{"formula": "CaSc₂Pd₂Sn₂", "sg": "R-3m", "xc": "ML-hybrid DFT (HSE06)", "estimated band gap [eV]": 0.00}
{"formula": "YH₂Br", "sg": "P-3m1", "xc": "ML-HSEsol", "estimated band gap [eV]": 2.31}
{"formula": "NaSrTaSiO₆", "sg": "F-43m", "xc": "ML-hybrid DFT (HSE06)", "estimated band gap [eV]": 4.95}
{"formula": "Rh5MgIn4", "sg": "P4/mmm", "xc": "ML-hybrid DFT (HSE06)", "estimated band gap [eV]": 0.00}
{"formula": "La23GdO32Cl8", "sg": "P4mm", "xc": "ML-hybrid DFT (HSE06)", "estimated band gap [eV]": 4.47}
{"formula": "Li2Zr5N7", "sg": "C2/m", "xc": "ML-hybrid DFT (HSE06)", "estimated band gap [eV]": 0.00}
{"formula": "Sr₄MnTiO₈", "sg": "P4/mmm", "xc": "ML-hybrid DFT (HSE06)", "estimated band gap [eV]": 2.20}
{"formula": "LaCrH₂I₂Cl₂", "sg": "P-1", "xc": "ML-hybrid DFT (HSE06)", "estimated band gap [eV]": 2.59}
{"formula": "Ba₃OsN₃", "sg": "P4/nbm", "xc": "ML-hybrid DFT (HSE06)", "estimated band gap [eV]": 0.00}
{"formula": "Cs3Ba5In3Bi5", "sg": "Cc", "xc": "ML-hybrid DFT (HSE06)", "estimated band gap [eV]": 0.08}
{"formula": "Na8Be6Ga6Cu6O25", "sg": "Pc", "xc": "ML-hybrid DFT (HSE06)", "estimated band gap [eV]": 3.31}
{"formula": "MgSnN2", "sg": "Cmmm", "xc": "ML-GW (G0W0@r2SCAN)", "estimated band gap [eV]": 2.31}
{"formula": "AgBr3OF", "sg": "R3", "xc": "ML-hybrid DFT (HSE06)", "estimated band gap [eV]": 0.79}
{"formula": "Ga₂InS₄", "sg": "R-3m", "xc": "ML-DD-r2SCANH with spin-orbit coupling", "estimated band gap [eV]": 1.69}
{"formula": "Cu₂MgGeSe₄", "sg": "I-4", "xc": "ML-hybrid DFT (HSE06)", "estimated band gap [eV]": 1.26}
{"formula": "ZrHf₂C₃", "sg": "P-3m1", "xc": "ML-hybrid DFT (HSE06)", "estimated band gap [eV]": 0.00}
{"formula": "Li₅PS₄Au₂", "sg": "Amm2", "xc": "ML-hybrid DFT (HSE06)", "estimated band gap [eV]": 2.21}
{"formula": "K8Na2In2OS7", "sg": "P1", "xc": "ML-hybrid DFT (HSE06)", "estimated band gap [eV]": 3.27}
{"formula": "K2Sn(SeO4)2", "sg": "R-3m", "xc": "ML-hybrid DFT (HSE06)", "estimated band gap [eV]": 4.41}
{"formula": "C₁₆H₁₂FeO₂Se", "sg": "P-1", "xc": "ML-hybrid DFT (HSE06)", "estimated band gap [eV]": 3.58}
{"formula": "Na2Se2", "sg": "P-62m", "xc": "ML-hybrid DFT (HSE06)", "estimated band gap [eV]": 1.20}
{"formula": "AlW₄S₈", "sg": "F-43m", "xc": "ML-hybrid DFT (HSE06)", "estimated band gap [eV]": 0.69}
{"formula": "PSe", "sg": "Pbcn", "xc": "ML-hybrid DFT (HSE06)", "estimated band gap [eV]": 1.45}
{"formula": "K₂InAs", "sg": "P2₁/c", "xc": "ML-hybrid DFT (HSE06)", "estimated band gap [eV]": 0.60}